Rough figures, taken from calculations and perturbed at random.

For a system consisting of the Cu Σ13(320) GB (structure 2) with one O interstitial at site 1, the approximate r²SCAN segregation energy normalised per defect is -1.09 eV.
When the Si-on-Ga substitutional defect at the interface of InAs on (001)-oriented GaSb (areal density 1.33 × 10¹⁴ cm⁻²) is treated with approximate HSE06, the ΔE vs. main interface site (Ga site, GaSb atomic layer 4) is 0.01 eV.
Within the approximate r²SCAN approximation, the E_b (solute–vacancy, positive = attractive) for V_Mo-mediated Zr_Mo diffusion in bcc Mo takes the value about 0.12 eV.
Turning to As for Ge in the film (site 7, with 8 Ti and 1 Si as neighbours) at a contact of amorphous Ti0.62(Si,Ge)0.38 on Si0.5Ge0.5, sample 1, the approximate r2SCAN (VASP, unrelaxed, k points: 2) segregation energy relative to the bulk amounts to about -1.4 eV.
Turning to P63/mmc Hf(0001) on P63/mmc MoSe2(0001) (remark: this method failed a lab check: a barrier's change between two metals on one substrate), the approximate r2SCAN+rVV10 with HSE06 band edges Schottky barrier to the valence band amounts to about 0.79 eV.
For the complex formed by a C atom occupying an O lattice site and a H interstitial defect in bixbyite In2O3 (remark: the host may rearrange around C_O–H_i(+3)), the transition level (+1/+3) above E_v expected from approximate r²SCAN is about 1.79 eV.
For a system consisting of the complex formed by a C atom occupying an O lattice site and a W atom occupying a Hf lattice site in monoclinic HfO2 (P21/c) (remark: C_O–W_Hf can rearrange into a lower defect), the approximate r²SCAN metastable triple donor level (+2/+3) above E_v is about 0.84 eV.
The E_b (positive if bound) for neutral defects obtained with approximate HSE06 for Hf on Si's site next to interstitial H in alpha-quartz SiO2 (P3221) is 0.12 eV.
